Machine-learning estimates, not calculations

With ML-predicted r²SCAN+rVV10, we obtain for Pbcn Mo2C(101) on Pm-3m NiAl(111) a work of interfacial separation of 4.27 J/m2. With ML-predicted r²SCAN+rVV10, we obtain for cubic Li3Sb(100) covered by triclinic HfZrO4(001) [baddeleyite (001)] a work of interfacial separation of 1.22 J/m2. With ML-predicted r²SCAN+rVV10, we obtain for monoclinic Hf2Te(001) covered by cubic MgPd(110) a work of interfacial separation of 1.46 J/m2. Calculations on tetragonal PbClF(001) covered by NaCl-type ThGe(100) with ML-predicted r²SCAN+rVV10 (remark: this method failed a lab check: work of separation) yield a work of interfacial separation of 0.91 J/m2. Calculations on Fm-3m Co(111) on C2/m TiO(20-1) with ML-predicted r²SCAN+rVV10 yield a work of interfacial separation of 3.51 J/m2. Calculations on orthorhombic SrRuO3(010) covered by D03 Fe3Al(110) with ML-predicted r²SCAN+rVV10 yield a work of interfacial separation of 3.98 J/m2. With ML-predicted r²SCAN+rVV10, we obtain for Pd(111) on CoSi(001) (FeSi structure) (remark: this method has passed no lab check, and failed one on pairs that react) a work of separation (WoS) of 3.81 J/m2. With ML-predicted r²SCAN+rVV10, we obtain for cubic YPd3(100) covered by tetragonal TiAl(001) a work of interfacial separation of 5.39 J/m2. Calculations on Pm-3m VIr3(111) on Pm-3m HoHg(110) with ML-predicted r²SCAN+rVV10 yield a work of interfacial separation of 3.42 J/m2. With ML-predicted r²SCAN+rVV10, we obtain for monoclinic Sr2Ru3O10(10-1) covered by orthorhombic IrGe(001) a work of interfacial separation of 1.96 J/m2. Calculations on P63/mcm Nb5N6(10-12) on Cmcm SrSn(010) with ML-predicted r²SCAN+rVV10 yield a work of interfacial separation of 1.23 J/m2. Calculations on Fdd2 Sr3P4(010) on Fm-3m K2Se(110) with ML-predicted r²SCAN+rVV10 yield a work of interfacial separation of 0.68 J/m2. With ML-predicted r²SCAN+rVV10, we obtain for orthorhombic Ca3SiO(001) covered by tetragonal Co2B(101) (remark: this method failed a lab check: work of separation) a work of interfacial separation of 1.85 J/m2. Calculations on γ′-Cu3Al(100) covered by hexagonal Ti2AlC(0001) with ML-predicted r²SCAN+rVV10 yield a work of interfacial separation of 4.16 J/m2. Calculations on Fm-3m Yb(111) on Fm-3m PmPo(100) with ML-predicted r²SCAN+rVV10 yield a work of interfacial separation of 1.33 J/m2. Calculations on Pm-3m NdCd(100) on Fm-3m NaF(100) with ML-predicted r²SCAN+rVV10 (remark: this method failed a lab check: work of separation) yield a work of interfacial separation of 0.41 J/m2. Calculations on Pm-3m YPt3(111) on P-4m2 Ga2AsP(100) [zincblende (110)] with ML-predicted r²SCAN+rVV10 (remark: this method failed a lab check: work of separation) yield a work of interfacial separation of 1.98 J/m2. Calculations on Fm-3m CoSi2(110) on R-3m KLaO2(0001) with ML-predicted r²SCAN+rVV10 (remark: this method failed a lab check: work of separation) yield a work of interfacial separation of 0.57 J/m2. Calculations on tetragonal Zr9S2(001) covered by tetragonal Mo5Si3(100) with ML-predicted r²SCAN+rVV10 yield a work of interfacial separation of 4.06 J/m2. Calculations on MoSi2-type OsAl2(110) covered by bcc V(110) with ML-predicted r²SCAN+rVV10 (remark: this method failed a lab check: work of separation) yield a work of interfacial separation of 4.67 J/m2. With ML-predicted r²SCAN+rVV10, we obtain for hexagonal TaB2(10-11) covered by β′-TaRu(101) a work of interfacial separation of 3.88 J/m2. With ML-predicted r²SCAN+rVV10, we obtain for orthorhombic SrSi6N8(100) covered by bcc Nb(100) (remark: this method failed a lab check: work of separation) a work of interfacial separation of 3.05 J/m2. Calculations on hexagonal Cr2AlC(0001) covered by orthorhombic Cu2SnTe3(121) with ML-predicted r²SCAN+rVV10 yield a work of interfacial separation of 2.56 J/m2. Calculations on a TiAl(101) coating on B-ended MoB2(0001) with ML-predicted r²SCAN+rVV10 (remark: this method has passed no lab check, and failed one on pairs that react) yield a work of separation (WoS) of 4.57 J/m2. With ML-predicted r²SCAN+rVV10, we obtain for rhombohedral Sb2TeSe2(0001) covered by rhombohedral SrSn2As2(0001) (remark: this method failed a lab check: work of separation) a work of interfacial separation of 0.4 J/m2. With ML-predicted r²SCAN+rVV10, we obtain for fcc Pt(111) covered by perovskite Ti3AlC(110) a work of interfacial separation of 6.24 J/m2. With ML-predicted r²SCAN+rVV10, we obtain for Cmcm HfGe2(010) on I4/mcm Mo2B(001) a work of interfacial separation of 4.56 J/m2. With ML-predicted r²SCAN+rVV10, we obtain for CsCl-type PrHg(110) covered by fcc Pd(100) a work of interfacial separation of 3.82 J/m2. Calculations on tetragonal Ni3P(110) covered by hexagonal LaGa2(0001) with ML-predicted r²SCAN+rVV10 yield a work of interfacial separation of 2.66 J/m2. With ML-predicted r²SCAN+rVV10, we obtain for monoclinic ZrO2(11-1) covered by tetragonal Sr4As2O(001) a work of interfacial separation of 0.7 J/m2. Calculations on α-BiTaO4(010) covered by monoclinic Pd5B2(100) with ML-predicted r²SCAN+rVV10 (remark: this method failed a lab check: work of separation) yield a work of interfacial separation of 1.37 J/m2. Calculations on fcc Rh(111) covered by cubic LaRh2(110) with ML-predicted r²SCAN+rVV10 yield a work of interfacial separation of 3.83 J/m2.